Estimated by a model fitted to DFT

m-hafnium(IV) oxide, V_O–N_i
functional: ML-predicted DFT-HSE06
E_b ((V_O-N_i)^{+4} formed from V_O^{+2} + N_i^{+2}, positive if bound): -0.22 eV

baddeleyite (zirconium(IV) oxide), Y_Zr–O_i
functional: surrogate DFT-HSE06
E_b (Fermi level at the host's own trapped hole's level, positive if bound): 0.63 eV

zinc monoxide (ZnO), Mg_Zn–N_O
functional: ML-estimated DFT-HSE06
E_b (neutral pair from neutral constituents, positive if bound): 0.01 eV

4H-carborundum, I_C–N_i
functional: ML-estimated DFT-HSE06
E_b ((I_C-N_i)^{+2} formed from I_C^{+2} + N_i^{0}, positive if bound): 1.6 eV

h-boron nitride, Ca_B–Mn_i
functional: ML-estimated DFT-HSE06
E_b ((Ca_B-Mn_i)^{0} formed from Ca_B^{-1} + Mn_i^{+1}, positive if bound): 2.27 eV

hexagonal lanthanum sesquioxide (space group P-3m1, No. 164), Ga_La–Hf_La
functional: surrogate DFT-HSE06
E_b (neutral pair from neutral constituents, positive if bound): 0.49 eV

β-trisilicon tetranitride, B_Si–Fe_i
functional: surrogate DFT-HSE06
E_b ((B_Si-Fe_i)^{-1} formed from B_Si^{-1} + Fe_i^{0}, positive if bound): 0.48 eV